Compound; Functional; Remark; Valence band offset ΔEv (positive if lower in the second layer) [eV]
In₀.₁₂₅Al₀.₁₂₅Ga₀.₇₅As/SiGe (Ge fraction 0.75) heterojunction, strained to Ge (110); ML-HSE06 with spin–orbit coupling; this method failed a lab check; -0.41
GaAs0.5Sb0.5/Al0.25Ga0.75As0.625Sb0.375 on In0.375Al0.625As(001); ML-HSE06 with spin–orbit coupling; this method failed a lab check; 0.20
AlP/In₀.₆₈₇₅Al₀.₃₁₂₅As₀.₀₆₂₅P₀.₉₃₇₅ heterojunction, strained to GaAs (110); ML-HSE06 with spin–orbit coupling; this method failed a lab check; -0.43
In0.25Ga0.75As/Al0.1875Ga0.8125As0.9375Sb0.0625 on In0.75Al0.25As(001); ML-HSE06 with spin–orbit coupling; this method failed a lab check; -0.02
In0.875Al0.125As/AlSb on In0.5Ga0.5P0.5Sb0.5(001); ML-HSE06 with spin–orbit coupling; this method failed a lab check; -0.39
InAsP (P fraction 0.5625)/Hg₀.₁₈₇₅Zn₀.₁₈₇₅Mg₀.₆₂₅S heterojunction, strained to GaAs (110); ML-HSE06 with spin–orbit coupling; this method failed a lab check; 1.85
MgSe/AlP heterojunction, strained to In₀.₃₇₅Ga₀.₆₂₅Sb (001); ML-HSE06 with spin–orbit coupling; this method failed a lab check; -1.27
GaAs/AlGaSb (Al fraction 0.0625) heterojunction, strained to InP (110); ML-HSE06 with spin–orbit coupling; this method failed a lab check; -0.72
AlAsSb (Sb fraction 0.4375)/InAlAs (In fraction 0.4375) heterojunction, strained to In₀.₅₆₂₅Al₀.₄₃₇₅As (001); ML-HSE06 with spin–orbit coupling; this method failed a lab check; 0.22
GaAsP (P fraction 0.875)/InAsP (P fraction 0.625) heterojunction, strained to InP (001); ML-HSE06 with spin–orbit coupling; this method failed a lab check; 0.17
ZnSeTe (Te fraction 0.875)/ZnCdTe (Zn fraction 0.25) heterojunction, strained to CdTe (110); ML-HSE06 with spin–orbit coupling; this method failed a lab check; 0.12
Zn₀.₅₆₂₅Mg₀.₄₃₇₅Se₀.₉₃₇₅Te₀.₀₆₂₅/InGaAs (In fraction 0.0625) heterojunction, strained to GaAs (001); ML-HSE06 with spin–orbit coupling; this method failed a lab check; -1.07